Task: estimate the ML-r²SCAN+U result for GaMnCaO$_{4}$ (No. 26).
Answer: compression modulus 152 GPa

Q: What does ML-r²SCAN+rVV10 give for Al$_{2}$MgSe$_{2}$S$_{2}$ (No. 166)?
A: The compression modulus is 38 GPa.

Q: What does ML-r2SCAN meta-GGA give for Nb$_{4}$SiGa$_{2}$As (No. 187)?
A: The compression modulus is 162 GPa.

Task: estimate the ML-r2SCAN meta-GGA result for Be4Si3Ru5 (C2/m).
Answer: compression modulus 234 GPa

Task: estimate the ML-r2SCAN meta-GGA result for Pb$_{7}$Sn$_{4}$InAl$_{4}$ (No. 146).
Answer: compression modulus 43 GPa

Q: What does ML-r²SCAN+U give for CrTi$_{2}$Ba$_{6}$O$_{18}$ (No. 15)?
A: The compression modulus is 68 GPa.

Task: estimate the ML-r2SCAN meta-GGA result for Ga$_{2}$FeN$_{3}$ (No. 9).
Answer: compression modulus 191 GPa

Q: What does ML-r²SCAN+rVV10 give for Ba3Mg2B10Se10S30 (Pccn)?
A: The compression modulus is 27 GPa.

Q: What does ML-r2SCAN meta-GGA give for Bi$_{2}$Th$_{6}$Y$_{4}$O$_{21}$ (No. 137)?
A: The compression modulus is 162 GPa.

Task: estimate the ML-r²SCAN+U result for Mo$_{2}$Zn$_{3}$HfF$_{18}$ (No. 148).
Answer: compression modulus 23 GPa

Q: What does ML-r2SCAN meta-GGA give for Si2TaNb2O7(AsO4)3 (P2/c)?
A: The compression modulus is 67 GPa.

Task: estimate the ML-r2SCAN meta-GGA result for Sc5Ir2Sn4 (Pbam).
Answer: compression modulus 100 GPa

Task: estimate the ML-r2SCAN meta-GGA result for PtFe$_{6}$Ti$_{4}$ (No. 139).
Answer: compression modulus 148 GPa

Task: estimate the ML-r2SCAN meta-GGA result for PdCa$_{6}$O$_{8}$ (No. 225).
Answer: compression modulus 110 GPa

Q: What does ML-r²SCAN+rVV10 give for K5U3Pa2Te10 (I-4m2)?
A: The compression modulus is 35 GPa.

Q: What does ML-r2SCAN meta-GGA give for Nb$_{3}$Ba$_{3}$O$_{10}$ (No. 63)?
A: The compression modulus is 139 GPa.

Q: What does ML-r²SCAN+rVV10 give for ordered K0.5Rb1.5SeHI (P-1, #2)?
A: The compression modulus is 12 GPa.

Task: estimate the ML-r²SCAN+rVV10 result for La$_{7}$Po$_{8}$ (No. 21).
Answer: compression modulus 46 GPa

Q: What does ML-r2SCAN meta-GGA give for SnCr$_{2}$Nb$_{6}$C$_{7}$ (No. 148)?
A: The compression modulus is 217 GPa.

Task: estimate the ML-r²SCAN+U result for MnSn$_{15}$Cu$_{16}$O$_{48}$ (No. 1).
Answer: compression modulus 152 GPa

Q: What does ML-r2SCAN meta-GGA give for ScHfIr2 (P4/mmm)?
A: The compression modulus is 199 GPa.

Q: What does ML-r²SCAN+rVV10 give for HgFr$_{2}$Po$_{2}$ (No. 12)?
A: The compression modulus is 11 GPa.

Task: estimate the ML-r2SCAN meta-GGA result for Ru$_{2}$WLi (No. 225).
Answer: compression modulus 236 GPa

Task: estimate the ML-r2SCAN meta-GGA result for Mg8Mn6AlTl (Pccm).
Answer: compression modulus 52 GPa